Estimated by a model fitted to DFT

HoMg (100) [Pm$\bar{3}$m] grown on BN (111)A [F$\bar{4}$3m]
functional: ML-r²SCAN+rVV10
remark: this method failed a lab check: work of separation
work of separation: 3.43 J/m2

Co (10$\bar{1}$0) [P6$_{3}$/mmc] grown on Si$_{3}$N$_{4}$ (10$\bar{1}$0) [P6$_{3}$/m]
functional: ML-r²SCAN+rVV10
remark: this method failed a lab check: work of separation
work of separation: 2.82 J/m2

Ru (0001)/Re-terminated ReB$_{2}$ (0001) (rhenium diboride structure) interface
functional: ML-r²SCAN+rVV10
remark: this method has passed no lab check, and failed one on pairs that react
work of separation: 5.55 J/m2

MnPt (110) [P4/mmm] grown on NbB$_{2}$ (0001) [P6/mmm]
functional: ML-r²SCAN+rVV10
work of separation: 4.55 J/m2

PtGeSe (010) [Pca2$_{1}$] grown on Cs$_{2}$GeF$_{6}$ (110) [Fm$\bar{3}$m]
functional: ML-r²SCAN+rVV10
work of separation: 0.22 J/m2

AlB$_{2}$ (10$\bar{1}$1) [P6/mmm] grown on LiAlGe (110) [F$\bar{4}$3m]
functional: ML-r²SCAN+rVV10
remark: this method failed a lab check: work of separation
work of separation: 1.55 J/m2

Ce (111)/Ti-terminated Ti$_{2}$AlC (0001) (211 MAX structure) interface
functional: ML-r²SCAN+rVV10
remark: this method has passed no lab check, and failed one on pairs that react
work of separation: 3.04 J/m2

Nb$_{3}$S$_{4}$ (10$\bar{1}$0) [P6$_{3}$/m] grown on AlGaAs$_{2}$ (100) [P$\bar{4}$m2] [zincblende (110)]
functional: ML-r²SCAN+rVV10
remark: this method failed a lab check: work of separation
work of separation: 1.09 J/m2

Ni (111)/Li-terminated LiAlO$_{2}$ (101) (γ-LiAlO2 structure) interface
functional: ML-r²SCAN+rVV10
remark: this method failed a lab check: a work of adhesion's change between two substrates
work of separation: 0.82 J/m2

Fdd2 Y3Ge5(010) on P-3m1 SiTe2(10-10)
functional: ML-r²SCAN+rVV10
work of separation: 1.29 J/m2

Ru$_{7}$B$_{3}$ (10$\bar{1}$0) [P6$_{3}$mc] grown on Ti$_{3}$Al (10$\bar{1}$0) [P6$_{3}$/mmc]
functional: ML-r²SCAN+rVV10
work of separation: 5.84 J/m2

Dy (0001) [P6$_{3}$/mmc] grown on VNi$_{3}$ (001) [I4/mmm]
functional: ML-r²SCAN+rVV10
work of separation: 3.97 J/m2

V$_{3}$Si (100) [Pm$\bar{3}$n] grown on GeSe (100) [Pnma]
functional: ML-r²SCAN+rVV10
remark: this method failed a lab check: work of separation
work of separation: 2.46 J/m2

Os (10$\bar{1}$0) [P6$_{3}$/mmc] grown on MgS (100) [Fm$\bar{3}$m]
functional: ML-r²SCAN+rVV10
remark: this method failed a lab check: work of separation
work of separation: 1.38 J/m2

Rh (110) [Fm$\bar{3}$m] grown on Mo (100) [Im$\bar{3}$m]
functional: ML-r²SCAN+rVV10
work of separation: 5.37 J/m2

Pm-3m ZrIr3(111) on I4/mcm Mo5Si3(101)
functional: ML-r²SCAN+rVV10
work of separation: 4.94 J/m2

CuPd(110) on Ti5Si3(10−10) (Mn5Si3 structure)
functional: ML-r²SCAN+rVV10
remark: this method has passed no lab check, and failed one on pairs that react
work of separation: 4.39 J/m2

P63/mmc Ho(0001) on Fm-3m DyH2(111)
functional: ML-r²SCAN+rVV10
work of separation: 1.96 J/m2

Cs$_{2}$TeCl$_{6}$ (110) [Fm$\bar{3}$m] grown on Sr$_{3}$GeO (100) [Pnma]
functional: ML-r²SCAN+rVV10
work of separation: 1.43 J/m2

Fe (111) [Im$\bar{3}$m] grown on LaS (100) [Fm$\bar{3}$m]
functional: ML-r²SCAN+rVV10
work of separation: 1.36 J/m2

PrCd (111) [Pm$\bar{3}$m] grown on RbBr (110) [Fm$\bar{3}$m]
functional: ML-r²SCAN+rVV10
remark: this method failed a lab check: work of separation
work of separation: 0.5 J/m2

In (110) [I4/mmm] grown on TaNi$_{3}$ (100) [Pmmn]
functional: ML-r²SCAN+rVV10
work of separation: 2.65 J/m2

YSe (100) [Fm$\bar{3}$m] grown on Ca (110) [Fm$\bar{3}$m]
functional: ML-r²SCAN+rVV10
work of separation: 0.72 J/m2

Pm-3m VRh3(100) on Pm-3m VIr3(100)
functional: ML-r²SCAN+rVV10
work of separation: 7.15 J/m2